Estimated by a model fitted to DFT

Formula  Symmetry  System  Theory  Remark  Result
rhombohedral LaAlO3  -  Y at a La site beside N substituting for O  ML-predicted HSE06  shallow levels aren't counted  transition level for +3/0 relative to the VBM 1.38 eV
zinc-blende GaAs  -  F substituting for As directly beside Zr substituting for Ga  ML-estimated HSE06  shallow levels aren't counted  transition level above valence band (+1/-1) 0.92 eV
α-quartz SiO2  -  C at a site normally held by Si and the Li_i defect on neighbouring sites  surrogate HSE06  shallow levels aren't counted  energy of the 0/-1 transition below the conduction band bottom 1.96 eV
ZrO2  P42/nmc  Zr-site Ge with an adjacent Zr vacancy [-4], tetragonal  estimated r2SCAN  -  migration barrier 2.67 eV
4H-SiC  P63mc  complex of a single N interstitial and substitutional Mg on the Si site at nearest-neighbour separation  ML-HSE06  shallow levels aren't counted  0/-1 ionization level above the VBM 1.27 eV
diamond-cubic Ge  Fd-3m  nearest-neighbour configuration of an empty Ge lattice site and one K atom in an interstitial position  ML-estimated HSE06  -  energy lowering upon pairing, v_Ge(-4) + K_i(+1) → v_Ge–K_i(-3) 1.6 eV
theta-Al2O3  -  first-neighbour pair formed by F substituting for O and C substituting for Al  estimated HSE06  shallow levels aren't counted  transition level above valence band (+2/+1) 3.98 eV
monoclinic HfO2  -  nearest-neighbour pair of Na at a site normally held by Hf and the O monovacancy  estimated HSE06  shallow levels aren't counted  ε(+1/-1) measured down from the conduction band edge 4.49 eV
cubic BN  -  nearest-neighbour pair of O on the N sublattice and In substituting for B  ML-HSE06  -  binding energy (positive if they attract) (between neutral defects) 1.66 eV
InGaZnO4  P2/m  one Ge atom in place of a host Ga atom and Sr occupying one Ga site side by side, an ordered alloy  ML-estimated HSE06  -  binding energy for all-neutral constituents 2.73 eV
monoclinic Ga2O3  -  missing O atom next to an extra, interstitial K atom  surrogate HSE06  -  energy lowering upon pairing, v_O(+2) + K_i(+1) → v_O–K_i(+3) -0.49 eV
Hf0.5Zr0.5O2 in hafnia's polar orthorhombic form, with Hf and Zr in alternate (001) planes  -  single Ta atom replacing Hf with C occupying one Zr site as its nearest neighbour  ML-predicted HSE06  -  binding energy (positive if they attract) (between neutral defects) 0.79 eV
Si3N4  -  Te_N + V_N complex [+2], β-phase  estimated r2SCAN  -  long-range migration barrier 5.04 eV
zinc-blende GaSb  F-43m  extra Cu atom between lattice sites directly beside the N_Sb substitutional defect  estimated HSE06  -  neutral complex dissociation energy 0.32 eV
ZnO  P63mc  As substituting O and migrating via a O vacancy with charge +1, wurtzite  ML-predicted HSE06  -  activation energy for migration 1.99 eV
fluorite CeO2  -  F_O substitution next to a Li_Ce substitution  ML-HSE06  -  binding energy of the complex formed via F_O(+1) + Li_Ce(-1) → F_O–Li_Ce(0) 0.67 eV
wurtzite AlN  P63mc  complex of substitutional Hf on the Al site and I at a site normally held by N at nearest-neighbour separation  surrogate HSE06  -  binding energy of the +2 complex 0.13 eV
diamond cubic Si  Fd-3m  Pt occupying one Si site paired with Co at an interstitial site at nearest-neighbour distance  ML-estimated HSE06  -  binding energy (positive if they attract) (Pt_Si(-1) + Co_i(0) → Pt_Si–Co_i(-1)) 1.22 eV
wurtzite GaN  -  V_N-Cu_i pair  estimated HSE06  shallow levels aren't counted  ε(+1/0) − E_V 2.36 eV
Si2N2O  Cmc21  Cd_Si-Ga_Si complex  estimated HSE06  shallow levels aren't counted  (-2/-3) level measured from the valence band maximum 3.25 eV
ZnTe  F-43m  mobile interstitial N, q = +1, zinc-blende  ML-predicted HSE06  -  hopping barrier for long-range diffusion 0.93 eV
cubic BAs  -  complex of a H_i interstitial and an extra, interstitial O atom  ML-estimated HSE06  -  binding energy of the neutral pair 0.56 eV
MgO  Fm-3m  first-neighbour pair formed by one Ni atom in an interstitial position and interstitial O  estimated HSE06  -  reaction energy gain for Ni_i(+2) + O_i(+1) → Ni_i–O_i(+3) 0.02 eV